Values estimated by a neural network for possibly hypothetical materials (not simulated directly).

We ran ML-r2SCAN on crystalline SnPtC$_{2}$ on an a-ZrO$_{2}$ substrate (remark: a learned potential made the glass) and found that its unrelaxed work of separation is 1.50 J/m².
When crystalline Ta$_{3}$HfN$_{4}$ on an a-ZrO$_{2}$ substrate is calculated with ML-r2SCAN (remark: a learned potential made the glass), the unrelaxed work of separation is 1.21 J/m².
We ran ML-r2SCAN on crystalline Y$_{3}$Hf on an a-Al$_{2}$O$_{3}$ substrate, with 4.5 interfacial O atoms per nm² (remark: a learned potential made the glass) and found that its unrelaxed work of separation is 3.57 J/m².
We ran ML-r2SCAN on Pt$_{3}$Ir on an a-HfSiO$_{4}$ substrate, with 7 interfacial O atoms per nm² (remark: a learned potential made the glass) and found that its unrelaxed work of separation is 1.04 J/m².
When V$_{3}$Zr on an a-Al$_{2}$O$_{3}$ substrate is calculated with ML-r2SCAN (remark: a learned potential made the glass), the unrelaxed work of separation is 3.44 J/m².
We ran ML-r2SCAN on W$_{3}$Mn on an a-HfO$_{2}$ substrate (remark: a learned potential made the glass) and found that its unrelaxed work of separation is 2.99 J/m².
When NbCs on an a-SiO$_{2}$ substrate is calculated with ML-r2SCAN (remark: a learned potential made the glass), the unrelaxed work of separation is 2.04 J/m².
We ran ML-r2SCAN on crystalline WZr on an a-ZrO$_{2}$ substrate (remark: a learned potential made the glass) and found that its unrelaxed work of separation is 4.07 J/m².